Neural-network predictions for known or invented materials:

* strontium nitrate (Sr(NO3)2) in Pa-3, F-on-O substitution: ML-HSE06 (remark: further charges may be stable) ε(+1/0) − Ev 2.05 eV
* Na2CaHfTe4 in P2/m, Ca vacancy: ML-r2SCAN+rVV10 with HSE06 band edges (remark: further charges may be stable) ε(+1/0) − Ev 0.05 eV
* WO2F2 in Pmc21, F on O's site: ML-HSE06 (remark: further charges may be stable) ε(+1/0) − Ev 3.30 eV
* ordered MgTe0.5Se0.5 in I-42d, Br-on-Se substitution: ML-HSE06 (remark: further charges may be stable) ε(+1/0) − Ev 3.18 eV